Machine-learning estimates, not calculations

Formula; Theory; Remark; Work of interfacial separation [J m-2]
hexagonal C(0001) deposited on tetragonal TiAl₃(112); ML-estimated r²SCAN+rVV10; -; 0.27
cubic YSe(100) deposited on cubic C(111); ML-estimated r²SCAN+rVV10; this method failed a lab check: work of separation; 3.28
cubic TiIr₃(111) deposited on trigonal Ge₂As₂Te₅(0001); ML-estimated r²SCAN+rVV10; this method failed a lab check: work of separation; 1.95
Fm-3m Rh(110) on P21212 Pd7Se4(010); ML-estimated r²SCAN+rVV10; -; 3.15
cubic DyH₂(111) deposited on trigonal HfSe₂(0001); ML-estimated r²SCAN+rVV10; this method failed a lab check: work of separation; 1.21
hexagonal WS₂(0001) deposited on cubic PbSe(111); ML-estimated r²SCAN+rVV10; -; 0.28
I4/m Nb4N5(001) on I4/mmm OsAl2(001); ML-estimated r²SCAN+rVV10; this method failed a lab check: work of separation; 2.36
body-centered tetragonal In(001) deposited on half-Heusler YNiSb(110); ML-estimated r²SCAN+rVV10; this method failed a lab check: work of separation; 1.54
cubic SrPd₂(100) deposited on mullite-type Bi₂Al₄O₉(001); ML-estimated r²SCAN+rVV10; this method failed a lab check: work of separation; 2.38
orthorhombic ScGe(111) deposited on orthorhombic YBO₃(100); ML-estimated r²SCAN+rVV10; this method failed a lab check: work of separation; 1.45
hexagonal Nb₃Te₄(101̄0) deposited on tetragonal Zr₃GeO₈(001); ML-estimated r²SCAN+rVV10; this method failed a lab check: work of separation; 1.24
δ-NbN(100) deposited on cubic PbTe(100); ML-estimated r²SCAN+rVV10; this method failed a lab check: work of separation; 1.11
hexagonal TaSi₂(101̄0) deposited on tetragonal Sr₄As₂O(001); ML-estimated r²SCAN+rVV10; this method failed a lab check: work of separation; 1.7
tetragonal MnPd(101) deposited on rhombohedral KYS₂(0001); ML-estimated r²SCAN+rVV10; this method failed a lab check: work of separation; 0.39
cubic InSb(111)A deposited on hexagonal Na₃Sb(0001); ML-estimated r²SCAN+rVV10; -; 0.71
Pmmn CuTe(001) on P6/mmm VB2(10-12); ML-estimated r²SCAN+rVV10; -; 1.47